Estimates for ideal, clean interfaces

crystal; functional; remark; work of separation [J/m^2]
cubic Ir (100) on cubic Laves phase NdMg2 (100); ML-predicted r2SCAN+rVV10; -; 4.38
TiSi2 (001) [Cmcm] on trigonal ZrTe2 (0001); ML-predicted r2SCAN+rVV10; -; 0.6
Be (0001) on MgB2 (10−11) (aluminium diboride type); ML-predicted r2SCAN+rVV10; this method has passed no lab check, and failed one on pairs that react; 2.6
Fm-3m SrSe(100) on P42/ncm AuI(001); ML-predicted r2SCAN+rVV10; -; 0.26
cubic ScPt3 (111) on layered hexagonal MgMoN2 (0001); ML-predicted r2SCAN+rVV10; this method failed a lab check: work of separation; 3.23
tetragonal VNi3 (001) on tetragonal Ti5Se4 (110); ML-predicted r2SCAN+rVV10; -; 2.28
rhombohedral Bi (0001) on B3 BeTe (111)B; ML-predicted r2SCAN+rVV10; this method failed a lab check: work of separation; 0.3
orthorhombic SrSn (010) on B3 AlSb (111)B; ML-predicted r2SCAN+rVV10; this method failed a lab check: work of separation; 1.05